# Machine-learning estimates for possibly hypothetical materials (not simulated directly)

According to ML-DFT (r2SCAN), rhombohedral La8GaNi2Sb3Ir6 in R3m has an elastic constant C12 of 76 GPa.
According to ML-DFT (r2SCAN), triclinic In4Ga8Au4Se3S21 in P-1 has an estimated direct band gap of 1.2 eV.
According to ML-DFT (r2SCAN), orthorhombic AlVGa in Immm has an electronic DOS g(E_F) of 0.33 per eV per atom.
According to ML-r2SCAN+rVV10, trigonal CsRb3Au6S5 in P31m has a mean vibrational frequency of 133 1/cm.